# A fitted model's guesses for possibly hypothetical materials (not calculations)

We ran ML-r2SCAN+rVV10 on Cr2O3(01-12) with an AlF3(01-12) overlayer, fit 2 (remark: this method failed a lab check) and found that its work of separation is 1.49 J/m2.